Estimated by a model fitted to DFT

estimated r2SCAN predicts that Cd(Hf) diffusing via V(Hf) [-6] in monoclinic HfO2 has a diffusion barrier of 2.34 eV.
ML-HSE06 gives a complex of the Se_N substitutional defect and the Be-on-Ga substitution at nearest-neighbour separation in wurtzite GaN a binding energy (attraction positive) for Be_Ga(-1) + Se_N(+1) → Be_Ga–Se_N(0) of 1.24 eV.
ML-estimated HSE06 gives Mn on Si's site next to interstitial Li in β-Si3N4 (P63/m) an energy gain upon Mn_Si(0) + Li_i(+1) → Mn_Si–Li_i(+1) of 0.26 eV.
ML-predicted HSE06 predicts that Ca on Al's site next to interstitial Mn in α-Al2O3 (R-3c) has a binding energy of the complex formed via Ca_Al(-1) + Mn_i(0) → Ca_Al–Mn_i(-1) of 0.33 eV.
ML-predicted r2SCAN predicts that interstitially diffusing N in charge state -1 in SiC (3C) has an energy barrier for diffusion (excluding formation) of 2.34 eV.
surrogate HSE06 predicts that a single C interstitial immediately neighbouring the O interstitial in diamond has a charge-conserving binding energy for C_i(0) + O_i(0) → C_i–O_i(0) of 3.45 eV.
ML-HSE06 gives a nearest-neighbor pair of a silicon atom occupying an oxygen site and selenium substituting for oxygen in bixbyite In2O3 (Ia-3) a binding energy for Se_O(+2) + Si_O(+4) → Se_O–Si_O(+6) of 0.01 eV.
surrogate HSE06 predicts that Pt on the Si site beside a Pd_Si substitution in silicon (remark: shallow levels aren't counted) has a +1/0 thermodynamic level (from VBM) of 0.27 eV.
ML-r2SCAN gives interstitial Br diffusion in ZnO (P63mc) (wurtzite, charge +3) a migration enthalpy of 0.92 eV.
ML-estimated HSE06 predicts that Be on Ga's site next to Ga on O's site in β-Ga2O3 (C2/m) (remark: shallow levels aren't counted) has a -1/-2 ionization level above the VBM of 4.02 eV.
surrogate r2SCAN gives Mn in interstitial configuration in charge state +1 in ZrO2 (tetragonal) a migration barrier of 1.53 eV.
ML-estimated HSE06 predicts that the nearest-neighbour configuration of Si on the In sublattice and one N atom in place of a host P atom in zinc-blende InP has an association energy for N_P(0) + Si_In(+1) → N_P–Si_In(+1) of -0.09 eV.